# Estimates from a network trained on simulations for real and hypothetical materials

Task: estimate the ML-r²SCAN+U and HSE06 result for trigonal Fe2Nb4Na3K3O16 (space group P3).
Answer: εs 34

Task: estimate the ML-r²SCAN and r²SCAN+rVV10 result for Fr2Cs2SnGeCl8 (space group Pnn2).
Answer: εs 12

Q: What does ML-HSEsol give for LaGaTe2 (space group R-3m)?
A: The εs is 28.

Q: What does ML-r²SCAN give for zircon-type TmAsO4?
A: The εs is 9.

Q: What does ML-r²SCAN and HSE06 give for orthorhombic RuRaO3 (space group Cmcm)?
A: The εs is 17.

Q: What does ML-r²SCAN+U and HSE06 give for monoclinic Nb2FeMg2O8 (space group C2/c)?
A: The εs is 16.

Q: What does ML-r²SCAN give for spinel MoNa2O4?
A: The εs is 6.2.

Q: What does ML-r²SCAN+rVV10 give for monoclinic RbCsGeS3 (space group C2/m)?
A: The εs is 7.

Task: estimate the ML-r²SCAN result for monoclinic La4Se4SO (space group C2).
Answer: εs 20

Task: estimate the ML-r²SCAN result for monoclinic CuZnSrBa2P3 (space group P21/c).
Answer: εs 19

Task: estimate the ML-PBEsol+U result for monoclinic CrNbPCO7 (space group Cc).
Answer: εs 11

Q: What does ML-r²SCAN give for cubic SnGe7F32 (space group I-43m)?
A: The εs is 4.4.

Q: What does ML-HSEsol give for tetragonal Mg4HgTe5 (space group I-4)?
A: The εs is 9.

Task: estimate the ML-r²SCAN result for tetragonal TiKFr2F7 (space group P4/mbm).
Answer: εs 9

Task: estimate the ML-r²SCAN+U and HSE06 result for orthorhombic Nb2Mn3O8 (space group Cmce).
Answer: εs 11

Q: What does ML-r²SCAN give for orthorhombic ZnCd2S3 (space group Imm2)?
A: The εs is 9.